Calculated results with some random noise added

approximate HSE06 hybrid DFT gives the Ti$_\text{Hf}$–Lu$_\text{Hf}$ complex in monoclinic hafnium oxide (P2$_1$/c) a (2+/+) thermodynamic transition level above the valence band edge of -0.28 eV.